Estimates, from a fitted model

For each compound: ML-estimated bandgap [eV]; ML-estimated melting point [K]; ML-estimated energy of formation [eV/atom]
CsPbI1.77Br1.23: 2.08 780 -1.22
Be2Cs2Na4O5: 3.96 1200 -2.02
O4SeZr: 4.70 1400 -2.33
magnesium germanium diphosphide (MgGeP2): 2.08 1300 -0.41
Li1.96Ag0.04S: 3.93 1500 -1.48
Zn2CoSe3O9: 3.78 960 -1.24
BaPbN2: 0.90 1200 -0.22
As4B7Sb3: 1.53 1600 -0.01
CCl6Rb2 (Fm-3m): 4.97 600 -1.32
Ag0.95CuIn2Li0.05Se4: 1.08 1100 -0.49
Cs4I3SbSe7: 1.63 740 -0.86
HoRbS4Si: 3.57 1400 -1.66
ORuSi: 1.38 1700 -1.29
lithium aluminum disulfide (LiAlS2): 4.84 1500 -1.50
In2Se2.51Te0.49: 1.53 1100 -0.59
LiScCdOs2O7: 0.42 1500 -1.89
BiCd2InSe5: 1.46 1000 -0.55
Bi2LuMg2: 0.11 1300 -0.54
CoISbSr: 0.68 1200 -0.85
Ge0.5Ti0.5O2: 3.48 1600 -2.60
Sr3LaSb3O12: 4.26 1900 -2.61
NaO7P2Tb: 6.93 1400 -2.98
C0.5Ge0.5O2 (P3121): 5.99 930 -1.68
Tb0.06Bi0.94PO4: 4.06 1200 -2.14